Surrogate-model predictions for possibly hypothetical materials (not first-principles results):

According to ML-r²SCAN+rVV10, ScSe(100) [Fm3̄m] with a Bi₂TeO₆(010) [Cmce] overlayer (remark: this method failed a lab check) has an ideal work of separation (W_sep) of 3.17 J m-2.

According to ML-r²SCAN+rVV10, NbRh₃(110) [Pm3̄m] with a ZrTe₅(010) [Cmcm] overlayer (remark: this method failed a lab check) has an ideal work of separation (W_sep) of 2.33 J m-2.

At the ML-r²SCAN+rVV10 level, P63mc AlN(0001)A on P-4m2 AlInP2(100) [zincblende (110)] (remark: this method failed a lab check) shows an ideal work of separation (W_sep) of 2.25 J m-2.

At the ML-r²SCAN+rVV10 level, Pnma IrSi(010) on P3121 GeO2(10-10) (remark: this method failed a lab check) shows an ideal work of separation (W_sep) of 2.78 J m-2.